Calculated results with some random noise added

* Rh, Si on Rh moving with a neighbouring V_Rh, fcc: approximate r2SCAN activation energy for migration (in all three dimensions) 1.66 eV
* BAs in F-43m, Na migration by the interstitial mechanism, zinc-blende, charge +1: approximate r2SCAN activation energy for migration (in all three dimensions) 2.26 eV
* ZnO in P63mc, vacancy-mediated S diffusion, wurtzite, on O's site, paired with a vacancy of O, charge +2: approximate HSE06 diffusion barrier (within the (0 0 1) plane) 1.62 eV
* YOF in R-3m, vacancy-mediated Mg diffusion, rhombohedral, on Y's site, paired with a vacancy of Y, charge -4: approximate HSE06 (remark: 1 of the search's elastic bands or relaxations gave no result, which could hide a lower path; The guest and the vacancy have formal charges of one sign, so they may repel, and be kept together only by the definition) diffusion barrier (within the (0 0 1) plane) 2.77 eV
* GaN, mobile interstitial Cr, q = +3, wurtzite, unpaired electrons: 3: approximate HSE06 activation energy for migration (within the (0 0 1) plane) 2.08 eV
* zinc-blende ZnTe, Ga_Zn–V_Zn pair with charge -1: approximate r2SCAN long-range migration barrier (in all three dimensions) 1.42 eV
* Sc2O3 in Ia-3, Mn interstitial carrying total charge +2, bixbyite, unpaired electrons: 5: approximate HSE06 kinetic barrier to long-range diffusion (in all three dimensions) 0.82 eV
* zinc-blende GaSb, Br atom at an interstitial site with charge -1: approximate HSE06 (remark: In r2SCAN, at the highest saddle, a mostly filled level lies 0.26 eV above the host's conduction edge, so with that method's gap the defect may not hold this charge there) migration barrier (in all three dimensions) 1.43 eV